Estimates, from a fitted model

For each compound: ML-estimated elastic constant C33 [GPa]; ML-estimated energy of formation [eV per atom]
TiB1.82Hf0.15 = 470, -1.08
Hf1.76Ga0.24 = 180, -0.20
MoC = 800, -0.19
Mg0.0374Zn0.0066Hf0.044Al0.912N = 340, -1.62
ScB6 = 420, -0.41
CaMg(RuO3)2 = 280, -2.01
CuI2 = 27, -0.23
LaTeSO6 = 90, -2.17
YFe2O2C = 210, -1.62
OsC = 800, 0.12
LiB6 = 300, -0.25
Co3Se = 160, -0.09
CSe = 18, 0.64
DyMn3 = 150, -0.12
CuGe3Bi3IF22 = 45, -2.32
GdNi2B2N (I4/mmm) = 290, -0.76
LiNiF3 = 150, -2.61
Tc3Ag2O10 = 110, -1.19
Co6Si (R-3m) = 370, -0.17
SrClBr (P4/nmm, no. 129) = 54, -2.71
AlPSe4 = 31, -0.53
Ti0.92Zr0.08 = 180, -0.04
Rb3MnI3Cl3 = 22, -1.66
YBaO3 = 210, -3.27